Estimates for ideal, clean interfaces

## Pbcn Mo2C(101) on R-3m KErS2(0001)
ML-r2SCAN+rVV10 results
remark: this method failed a lab check: work of separation
work of separation W_sep: 0.57 J m⁻²

## F-43m TiNiSn (110)/Pnma LaYO3 (100) stack
ML-r2SCAN+rVV10 results
work of separation W_sep: 2.24 J m⁻²

## Fd-3m LaMg2 (110)/P2_1/m Ta2Se3 (10-1) stack
ML-r2SCAN+rVV10 results
work of separation W_sep: 1.47 J m⁻²

## Fd-3m YPt2 (100)/I4_1/amd YSi2 (001) stack
ML-r2SCAN+rVV10 results
work of separation W_sep: 3.5 J m⁻²